1. La6Sc3Fe4P5 (P-62m), neutral P vacancy, P-rich: ML-r²SCAN ΔEf 4.16 eV
2. orthorhombic CaSb2SrZn (Cmc21, orthorhombic): ML-r2SCAN and r2SCAN+rVV10 static dielectric constant κ 17.9
3. orthorhombic CPV3 (Cmcm, orthorhombic): ML-r²SCAN (remark: without LO-TO splitting) highest phonon wavenumber at q = 0 (without LO–TO splitting) 732 1/cm
4. trigonal Ca2P2Zr (P-3m1, trigonal), neutral vacancy on the P sublattice, under phosphorus-rich conditions: ML-r2SCAN+rVV10 ΔEf 3.78 eV
5. AlN(0001)/Pt2Si interface: ML-r²SCAN interfacial energy σ 1.84 J/m^2
6. H-terminated diamond(111)/Re interface: ML-r2SCAN with HSE06 band edges (remark: this method failed a lab check) Ec − EF at the interface 4.74 eV
7. chalcopyrite As2BeGe, O atom occupying a Ge lattice site: ML-r2SCAN with HSE06 band edges (remark: further charges may be stable) ε(0/1-) − Ev 0.73 eV
8. amorphous Si75N15O10 at 2.511 g/cm³: ML-r2SCAN+rVV10 (remark: a learned potential made the glass) modulus of elasticity in tension 131 GPa
9. CaLaBi (I4/mmm): ML-GGA-PBEsol intrinsic resistivity at 300 K 70 μΩ cm
10. amorphous Ge–C–H (60 at.% Ge, 7 at.% C and 33 at.% H, 2.137 g/cc): ML-r²SCAN (remark: a learned potential made the glass) static k value 17.1
11. film of hexagonal V2AlC(10-10) on tetragonal WO3(001): ML-r2SCAN+rVV10 with HSE06 band edges (remark: this method failed a lab check) Ec − EF at the interface -0.80 eV
12. InGaS2 (Pmn21), (100) surface: ML-r2SCAN+rVV10 surface energy σ 0.61 J/m^2
13. tetragonal Ba17Ca2O22Ru4Sb6 (I4, tetragonal): ML-r2SCAN+rVV10 electron effective mass m* 2.09 mₑ
14. GaAsP (P content 12.5%)/InGaAs (In content 25%) (substrate: GaAs0.75Sb0.25(110)): ML-HSE06 + spin-orbit coupling (remark: this method failed a lab check) valence band offset of GaAs0.875P0.125 with respect to In0.25Ga0.75As 0.01 eV
15. amorphous Cr50Ge34Ta16 oxide: ML-r2SCAN with HSE06's shift (remark: a learned potential made the glass; this method failed a lab check) predicted Tauc-plot optical bandgap 3.96 eV
16. 4H-SiC(0001)/AuGa2 interface: ML-r²SCAN interfacial energy σ 1.61 J/m^2
17. amorphous ZrO2 covered by Ag3Ga: ML-r²SCAN (remark: a learned potential made the glass; this method failed a lab check) EWF 4.02 eV
18. triclinic K4Mo2S12Sn3 (P1, triclinic), (101) slab, from the bulk band edges: ML-HSE VBM depth below vacuum 5.26 eV
19. cubic O2Sn (Fd-3m, cubic), (110) slab, from the bulk band edges: ML-r²SCAN VBM depth below vacuum 8.37 eV
20. orthorhombic Al2Be2O5 (C2221, orthorhombic), (011) slab: ML-r²SCAN VBM depth below vacuum 7.00 eV
21. monoclinic Ca2Pd3Pt (Cm, monoclinic): ML-r²SCAN formation enthalpy -0.72 eV/atom
22. AlN(10-10)/CoGa interface: ML-r2SCAN with HSE06 band edges (remark: this method failed a lab check) Ec − EF at the interface 2.63 eV
23. amorphous SiTaOxNy (Si:Ta = 75:25, O:N = 67:33): ML-HSE (remark: a learned potential made the glass) predicted energy gap including band tails 3.32 eV
24. Sc2Dy3N4 (P-3m1), (10-13) surface: ML-RPBE RPBE-calculated carbon adsorption energy ΔE_C* 1.70 eV
25. cubic CaSe (Fm-3m, cubic): ML-r²SCAN mean linear CTE at room temperature 13.5 10⁻⁶/K
26. InGaSb (In content 50%)/InAlAs (In content 68.75%) (substrate: GaSb(001)): ML-HSE06 + spin-orbit coupling (remark: this method failed a lab check) conduction band offset of In0.6875Al0.3125As with respect to In0.5Ga0.5Sb -0.41 eV
27. rhombohedral LiPt (R-3m, rhombohedral): ML-r²SCAN intrinsic resistivity at 300 K 7.6 μΩ cm
28. C16H22CdN4O8 (P-1), (11-1) surface: ML-r²SCAN VBM depth below vacuum 5.97 eV
29. monoclinic GaHgRbTe3 (C2/c, monoclinic), temperature: 300: ML-r²SCAN isotope-pure κph at room temperature, averaged over directions (BTE, r2SCAN) 0.33 W/m·K
30. Cd(0001)/YAlO3(001) (orthorhombic perovskite structure) interface: ML-r2SCAN+rVV10 with HSE06 band edges Ec − EF at the interface 3.31 eV
31. monoclinic PrS3Tm (P21/m, monoclinic), (010) slab: an ML model of the study of adsorption in HSE06 (starting from r2SCAN's structures) HSE06 ΔE_ads(O) 1.09 eV
32. Ho2O3 (Ia-3), O vacancy: ML-DD-RSH-CAM (remark: further charges may be stable; 4f levels left out) ε(0/1-) − Ev 6.49 eV